Machine-learning estimates, not calculations

TaN (space group P-6m2), Re migration by the vacancy mechanism, WC-type, on N's site, paired with a vacancy of N by ML-estimated r2SCAN -> migration energy 4.87 eV
AlAs (space group F-43m), Ni interstitial [+2], zinc-blende by ML-r2SCAN -> migration barrier 0.71 eV
Nb, In on Nb moving with a neighbouring V_Nb, bcc by ML-predicted r2SCAN -> long-range migration barrier 1.02 eV
SrTiO3 (space group I4/mcm), Ni(i)(+4), tetragonal by ML-estimated r2SCAN -> migration barrier 2.21 eV